# Approximate values from a learned model for materials that may not exist

We ran ML-HSE06 on PdCrO₄ (I4₁md, #109) and found that its estimated bandgap is 0.55 eV. When BaZn₁₃Ga₂Ru₂O₂₂ (P3̄1m, #162) is calculated with ML-DD-r2SCANH with spin-orbit coupling, the estimated bandgap is 2.70 eV. We ran ML-HSE06 with spin-orbit coupling on In₂CS (I4̄2d, #122) and found that its estimated bandgap is 1.24 eV. When CsLiZnPo₂ (I4̄m2, #119) is calculated with ML-HSE06, the estimated bandgap is 1.49 eV. When Li₂Mn₅Si₅O₁₆ (P1, #1) is calculated with ML-HSE06, the estimated bandgap is 3.75 eV. When Cd₃Zn₁₂VSe₁₆ (R3m, #160) is calculated with ML-HSE06, the estimated bandgap is 1.40 eV. When KNaO8 (Pmn21) is calculated with ML-HSE06, the estimated bandgap is 2.17 eV. When LaZnSiSb (P21) is calculated with ML-HSE06, the estimated bandgap is 0.00 eV. We ran ML-HSE06 on Y₅Ru₃Ga₂ (I2₁3, #199) and found that its estimated bandgap is 0.00 eV. We ran ML-HSE06 on CuSe₃I (R3̄m, #166) and found that its estimated bandgap is 1.93 eV. When LaBiIn₂O₆ (Cmc2₁, #36) is calculated with ML-DD-RSH-CAM with spin-orbit coupling, the estimated bandgap is 4.19 eV. When Mg₄ZnSe₅ (I4̄m2, #119) is calculated with ML-HSE06, the estimated bandgap is 3.22 eV. When SrHf4S8 (R-3m) is calculated with ML-HSE06, the estimated bandgap is 0.00 eV. When Sc₇Ga₅Ag₈Rh₁₄ (I4/mmm, #139) is calculated with ML-HSE06, the estimated bandgap is 0.00 eV. We ran ML-HSE06 on K2CeNpN4 (P2/m) and found that its estimated bandgap is 2.18 eV. We ran ML-HSE06 on Rb₂PbGeCl₆ (P1, #1) and found that its estimated bandgap is 2.50 eV. When MnCoAlSi (Pmmm, #47) is calculated with ML-HSE06, the estimated bandgap is 0.00 eV. When Ba₂Sr₉AlIn₂Bi₉ (R3m, #160) is calculated with ML-HSE06, the estimated bandgap is 0.57 eV. We ran ML-DD-r2SCANH on Ba2SrU3N8 (R3m) and found that its estimated bandgap is 2.36 eV. When CdNiAs₄H₈O₁₆ (Pc, #7) is calculated with ML-GW (G0W0 from r2SCAN), the estimated bandgap is 5.26 eV. When Rb₃K₄Mg₈Al₈(NO)F₄₈·H₂O (P1, #1) is calculated with ML-HSE06, the estimated bandgap is 3.30 eV. We ran ML-HSE06 on Hf₁₅WO₃₂ (Ima2, #46) and found that its estimated bandgap is 2.59 eV. When CaTi₂Al₆NiO₁₅ (P1̄, #2) is calculated with ML-HSE06, the estimated bandgap is 4.20 eV. We ran ML-HSE06 on LaYScAlGaN₅ (P2₁/c, #14) and found that its estimated bandgap is 2.37 eV.